Please note that all values here are machine-learned estimates of the indicated method's results, not actual calculations or measurements. Some random noise has been added.

Within ML-estimated hybrid DFT (HSE06), the binding energy E<sub>b</sub> (neutral pair from neutral constituents, energy released on pairing) for a pair made of a Ni substitutional on Al and Pd at an interstitial site (Ni<sub>Al</sub>–Pd<sub>i</sub>) in alpha-aluminum oxide (R-3c) comes to 1.9 eV.
With ML-estimated hybrid DFT (HSE06), the E<sub>bind</sub> (neutral defects, positive means attraction) for the Na interstitial adjacent to the Zn interstitial in hexagonal La<sub>2</sub>O<sub>3</sub> (P-3m1, No. 164) is 0.61 eV.
Density functional theory with ML-estimated hybrid DFT (HSE06) puts the association energy for neutral defects (positive = bound) for a nearest-neighbor Va_As–Cr_i pair in zinc-blende BAs at 3.9 eV.
The binding energy (neutral pair relative to its separate neutral parts, positive if bound) that ML-estimated hybrid DFT (HSE06) assigns to the nearest-neighbour pair of Te at a site normally held by Se and an added Cu atom on top of the layer in ML WSe2 is 0.73 eV.
For a system consisting of N on O's site next to interstitial Nb in hexagonal La2O3 (P-3m1), the ML-estimated hybrid DFT (HSE06) binding energy (positive if they attract) (between neutral defects) is 4.5 eV.
We report the ML-estimated hybrid DFT (HSE06) pair binding energy (neutral defects, energy released on pairing) for Vac_Hf-Au_i in monoclinic HfO2 (P21/c) as 7.0 eV.
